Learned estimates of DFT results for materials that may not exist (not first-principles results):

With ML-r²SCAN, we obtain for Zr₅MnBi₃ (space group P6̄2m) a predicted energy gap of 0.00 eV.
Calculations on Tl₂Zn₃S₄ (space group Ibam) with ML-r²SCAN yield a mh of 0.82 m₀.
Calculations on a-GaS (atomic ratio Ga:S = 34:66) with an ML model of a learned potential yield a ρ of 3.03 g/cm^3.
With ML-r²SCAN, we obtain for CaHfCl₆ (space group Fm3̄m) a static k value of 5.73.
Calculations on Ba₃Ca₉Nb₂Ga₂ (space group Pmm2) with ML-r²SCAN yield a bulk modulus B0 of 20.0 GPa.
With ML-r2SCAN+D3, we obtain for a-GaNbSeS (atomic ratio Ga:Nb:Se:S = 20:4:40:36) (remark: a learned potential made the glass) a form. energy of -0.33 eV/atom.
With ML-HSE, we obtain for As vacancy in Mg2Si2As3P (space group C2) (remark: further charges may be stable) an acceptor level (0/-) above Ev of 1.04 eV.
With ML-HSE, we obtain for BaCa2MnPHF4 (space group R-3m) a predicted energy gap of 2.25 eV.
Calculations on Rb2Mg7Mo12O32 (space group P-3m1) with ML-r²SCAN yield a rigidity modulus of 55 GPa.
Calculations on LiMg₂InF₈(010) (space group P2/c) with ML-r²SCAN yield an ionization energy of 9.06 eV.
With ML-r2SCAN+U, we obtain for La₁₆CuCd₇O₃₂ (space group P1̄) a rigidity modulus of 38.8 GPa.
Calculations on a neutral Se vacancy in Sr2ZrSe4 (space group Cmmm) (Se-rich) with ML-r²SCAN yield an E_form of 4.12 eV.